Surrogate-model predictions

At the surrogate r2SCAN+rVV10 level, the ThN(111)/AuSn4(001) interface shows a work per unit area to separate the interface into two free surfaces of 2.4 J/m^2.

At the surrogate r2SCAN+rVV10 level, Y(0001) on TiAl-terminated Ti3AlC(001) (remark: this method has passed no lab check, and failed one on pairs that react) shows a reversible work per unit area to separate the interface into two free surfaces of 2.5 J/m^2.

At the surrogate r2SCAN+rVV10 level, the Pt2Si3(0001)/PtIn2(111) interface shows a work per unit area to separate the interface into two free surfaces of 1.8 J/m^2.

At the surrogate r2SCAN+rVV10 level, the HfC(100)/V(100) interface shows a work per unit area to separate the interface into two free surfaces of 3.5 J/m^2.

According to surrogate r2SCAN+rVV10, Pm-3m PrCd(111) on R3m MoS2(0001) (remark: this method failed a lab check: work of separation) has a work per unit area to separate the interface into two free surfaces of 1.4 J/m^2.

According to surrogate r2SCAN+rVV10, La(001) on SrO(110) (remark: this method failed a lab check: a work of adhesion's change between two substrates) has a reversible work per unit area to separate the interface into two free surfaces of 1.5 J/m^2.

At the surrogate r2SCAN+rVV10 level, the ZrGe(110)/CaS(100) interface (remark: this method failed a lab check: work of separation) shows a work per unit area to separate the interface into two free surfaces of 0.7 J/m^2.

At the surrogate r2SCAN+rVV10 level, Cmcm Pd3Te2(010) on I4/mmm La2BiO2(103) shows a work per unit area to separate the interface into two free surfaces of 1.3 J/m^2.